{"compound": "As", "space_group": "Cmce", "system": "dilute Ge solute", "method": "ML-r2SCAN+rVV10", "enthalpy of solution from the pure element [eV]": 0.24}